Estimated by a model fitted to DFT

Crystal & Symmetry & Case & Method & Remark & Result \\
\hline
monoclinic HfO2 & P21/c & Lu on Hf's site next to Sn on Hf's site & ML-HSE & shallow levels aren't counted & transition level (3-/-) above E_v 4.73 eV \\
α-Al2O3 & R-3c & Cl on O's site next to interstitial C & ML-estimated HSE & shallow levels aren't counted & transition level (3+/5+) above E_v 1.72 eV \\